* amorphous Si85Sr8B7 oxynitride with 20% N: ML-r2SCAN+rVV10 (remark: a learned potential made the glass) Young's modulus 84 GPa
* amorphous C89H11 at 3.118 g/cm³: ML-r2SCAN+rVV10 (remark: a learned potential made the glass) Young's modulus 703 GPa
* amorphous silicon zirconium boron oxynitride (Zr/(Si+Zr+B) = 0.15, B/(Si+Zr+B) = 0.03, N/(N+O) = 0.26): ML-r2SCAN+rVV10 (remark: a learned potential made the glass) Young's modulus 103 GPa
* amorphous Zr0.42Hf0.39Al0.19O1.9: ML-r2SCAN+rVV10 (remark: a learned potential made the glass) Young's modulus 145 GPa